Surrogate-model predictions

When the B_Ge substitutional defect next to one F atom in place of a host Ge atom in zinc-blende SiGe (F-43m) (an ordered alloy) is calculated with ML-HSE06, the defect-pair binding energy for B_Ge(-1) + F_Ge(+3) → B_Ge–F_Ge(+2) is 0.78 eV.
When the S-on-O substitution and the Cr_i defect on neighbouring sites in quartz-type GeO2 is calculated with ML-estimated HSE06, the binding energy (positive if they attract) (S_O(0) + Cr_i(-1) → S_O–Cr_i(-1)) is 0.52 eV.
We ran estimated HSE06 on an extra Co atom between lattice sites immediately neighbouring Al occupying one Ca site in cubic CaF2 and found that its binding energy for all-neutral constituents is 1.9 eV.
We ran ML-HSE06 on N substituting for C in the first coordination shell of Au substituting for C in cubic diamond (C) and found that its fixed-charge binding energy (q = -2) is 4.35 eV.
When a nearest-neighbor pair of a nickel interstitial and an oxygen vacancy in monoclinic HfO2 (P21/c) is calculated with ML-predicted HSE06, the Fermi-level-dependent binding energy at the host's own trapped hole's level is -1.52 eV.
We ran ML-predicted HSE06 on C occupying one Al site adjacent to substitutional Be on the Al site in alpha-Al2O3 (R-3c) and found that its pair binding energy (Be_Al(-1) + C_Al(+1) → Be_Al–C_Al(0)) is 1.01 eV.
We ran ML-HSE06 on a Cl_i interstitial paired with a Mn interstitial in monoclinic Ga2O3 and found that its fixed-charge binding energy (q = +3) is -0.43 eV.
We ran surrogate HSE06 on a vacancy left by a missing Sn atom immediately neighbouring interstitial Li in rutile SnO2 and found that its binding energy (positive if they attract) (v_Sn(-4) + Li_i(+1) → v_Sn–Li_i(-3)) is 3.73 eV.